Compound  Space group  Case  Theory  Remark  Result
orthorhombic La3 S1 Se2  Immm, #71  S interstitial migration, path: the easiest  ML-r2SCAN+rVV10 on a learned potential's paths  -  diffusion energy barrier 0.8 eV
orthorhombic MgTi2O5(001)/hexagonal BaAgSb(10-10)  -  -  ML-r2SCAN+rVV10  this method failed a lab check  work of separation W_sep 0.6 J m⁻²
monoclinic Mo1 S3 Sn1  P21/c, #14  -  ML-HSE06  -  ε∞ 11
Na3TlFe2O6  C2/m  -  ML-r2SCAN  -  direction-averaged phonon thermal conductivity of the isotopically pure crystal at room temperature from the Boltzmann transport equation with r2SCAN 5 W/mK
interface of K0.5Ag0.5NbO3 with K0.5Na0.5Nb0.5Sb0.5O3 (substrate: LaScO3(001))  -  -  an ML model of a dielectric-dependent hybrid with spin–orbit coupling  this method failed a lab check  Ec(K0.5Na0.5Nb0.5Sb0.5O3) - Ec(K0.5Ag0.5NbO3) 0.9 eV
tetragonal Co3 Ge3 Si4  P-42c, #112  -  ML-r2SCAN  -  intraband plasma frequency 3.2 eV
a-Ti0.6B0.4O1.31N0.33/Ge insulator-semiconductor interface  -  -  ML-r2SCAN with hybrid band edges  a learned potential made the glass; this method failed a lab check  Ec(Ti0.6B0.4O1.31N0.33) - Ec(Ge) 1.3 eV
CdGaPS  P3m1  Cl on S's site  ML-HSE06  further charges may be stable  (+1/0) thermodynamic transition level above the valence band edge 2.1 eV
cubic As7 In8 P1  F-43m, #216  As_i defect  ML-r2SCAN with HSE06 band edges  further charges may be stable  (0/−1) thermodynamic transition level above the valence band edge 0.7 eV
monoclinic Li1 Mg1 Rb1 S2  P21/c, #14  at 300 K  ML-r2SCAN+rVV10  -  isotope-pure lattice thermal conductivity (LTC) 1.9 W/mK
orthorhombic Ca3 Co2 In7  Cmmm, #65  -  ML-r2SCAN  -  formation enthalpy -0.3 eV atom⁻¹
(001)-oriented tetragonal Er1 Mo3 surface  P4/n, #85  -  ML-RPBE  -  RPBE ΔE_ads(*N) -1.9 eV